Machine-learning estimates, not calculations

surrogate r²SCAN+rVV10 predicts that TiB(001) on SrSn(111) has an ideal work of separation (W_sep) of 2.28 J m⁻².